Estimated by a model fitted to DFT

| Crystal | Theory | Remark | Interfacial work of separation [J/m2] |
|---|---|---|---|
| cubic SrMg(110)/cubic RbAu(100) interface | ML-r²SCAN+rVV10 | this method failed a lab check: work of separation | 1.09 |
| Al2SiO5(001) (andalusite type)–Pd(001) interface | ML-r²SCAN+rVV10 | this method failed a lab check: a work of adhesion's change between two substrates | 1.02 |
| cubic ScPd3(100)/cubic LaTe(100) interface | ML-r²SCAN+rVV10 | - | 2.4 |
| Cmcm TiSi2(010) on Imm2 SrSi6N8(010) | ML-r²SCAN+rVV10 | this method failed a lab check: work of separation | 2.46 |
| orthorhombic Hf3AlN(021)/orthorhombic NiGe(011) interface | ML-r²SCAN+rVV10 | - | 3.65 |
| Pm-3m FeCo(110) on P4/nmm WO3(001) | ML-r²SCAN+rVV10 | this method failed a lab check: work of separation | 1.23 |
| Fm-3m Ag(111) on Fd-3m ZrW2(110) | ML-r²SCAN+rVV10 | - | 3.05 |
| cubic RhSi(100)/cubic BaSnO3(100) interface | ML-r²SCAN+rVV10 | this method failed a lab check: work of separation | 1.69 |
| cubic ZrIr3(100)/hexagonal TiSe(10-10) interface | ML-r²SCAN+rVV10 | - | 3.5 |